Surrogate-model predictions

Crystal; Method; Remark; Work of separation [J m-2]
film of cubic Li₂AgSb(110) on tetragonal terbium arsenate (100); estimated r2SCAN+rVV10; -; 1.06
film of cubic hafnium carbide (100) on cubic platinum(111); estimated r2SCAN+rVV10; -; 3.69
film of tetragonal indium(101) on rhombohedral RbTmS₂(101̄4); estimated r2SCAN+rVV10; this method failed a lab check: work of separation; 0.65
film of cubic ScPt(111) on tetragonal indium(101); estimated r2SCAN+rVV10; -; 2.29
film of hexagonal palladium silicide (101̄0) on cubic NiMnSb(111); estimated r2SCAN+rVV10; -; 3.37
film of cubic LiAlGe(110) on cubic sodium bromide (110); estimated r2SCAN+rVV10; -; 0.66
film of cubic YRh₂(110) on orthorhombic YGe(010); estimated r2SCAN+rVV10; -; 3.25
Nb(110) on BaO-ended BaZrO3(001) (cubic perovskite structure); estimated r2SCAN+rVV10; this method failed a lab check: a work of adhesion's change between two substrates; 1.05
film of hexagonal Ti₂InN(0001) on orthorhombic zinc germanium nitride (100); estimated r2SCAN+rVV10; this method failed a lab check: work of separation; 4.12
film of orthorhombic copper germanide (001) on trigonal hafnium diselenide (0001); estimated r2SCAN+rVV10; this method failed a lab check: work of separation; 0.63
film of trigonal tellurium(101̄0) on hexagonal Al₅C₃N(0001); estimated r2SCAN+rVV10; -; 0.43
film of hexagonal lanthanum(0001) on cubic cobalt(110); estimated r2SCAN+rVV10; -; 3.68
P63/mmc Zn(0001) on P63/mmc LiO(0001); estimated r2SCAN+rVV10; this method failed a lab check: work of separation; 0.96
Pm-3m LaZn(100) on P4/mmm SrNb4O6(001); estimated r2SCAN+rVV10; -; 2.3
film of cubic YRh₂(111) on cubic SiC₂N₄(111); estimated r2SCAN+rVV10; this method failed a lab check: work of separation; 2.05
I4/mmm In(110) on Pm-3m SrZrO3(110); estimated r2SCAN+rVV10; this method failed a lab check: work of separation; 0.68
film of iridium(001) on sodium tantalate (001); estimated r2SCAN+rVV10; this method failed a lab check: a work of adhesion's change between two substrates; 1.44
film of orthorhombic titanium monoboride (001) on tetragonal silver indium sulfide (101); estimated r2SCAN+rVV10; this method failed a lab check: work of separation; 2.55
Fm-3m Al(111) on Fd-3m YIr2(110); estimated r2SCAN+rVV10; -; 4.21
film of cubic trimolybdenum silicide (100) on tetragonal hafnium oxide (001); estimated r2SCAN+rVV10; this method failed a lab check: work of separation; 1.81
Cmcm Hf3AlN(001) on Pnma NiSi(111); estimated r2SCAN+rVV10; -; 4.64
Cmcm NbB(001) on Im-3m Na(100); estimated r2SCAN+rVV10; -; 1.15
film of cubic SrPd₂(111) on rhombohedral aluminum fluoride (0001); estimated r2SCAN+rVV10; this method failed a lab check: work of separation; 0.67
P42/mnm V8N(100) on Cmcm Sr3Sn2O7(100); estimated r2SCAN+rVV10; this method failed a lab check: work of separation; 1.6